Surrogate-model predictions

According to ML-estimated r2SCAN, interstitial Sb in the -1 charge state in zircon, ZrSiO4 has a migration enthalpy of 0.52 eV.
According to ML-HSE06, the +1 state of B_int in Y2O3 (bixbyite) has a diffusion barrier of 1.88 eV.
At the estimated r2SCAN level, interstitial Fe diffusion in Al2O3 [C2/m] (θ-phase, charge +2) shows an energy barrier for diffusion (excluding formation) of 0.57 eV.
According to ML-estimated DFT (r2SCAN), vanadium migration by the interstitial mechanism in BAs [F-43m] (zinc-blende, charge -1) has a migration barrier of 2.34 eV.
At the ML-r2SCAN level, P(O) diffusing via V(O) in the 0 charge state in HfO2 (polar orthorhombic) shows a long-range migration barrier of 2.23 eV.
At the ML-predicted HSE06 level, interstitial Re diffusion in CaF2 [Fm-3m] (fluorite-type, charge +2) shows a hopping barrier for long-range diffusion of 2.33 eV.
At the surrogate r2SCAN level, Ag_int with charge +2 in orthorhombic Si2N2O shows an activation energy for migration of 0.69 eV.
At the estimated r2SCAN level, the As_O-V_O pair in the +1 charge state in ZrO2 (monoclinic) shows a hopping barrier for long-range diffusion of 2.62 eV.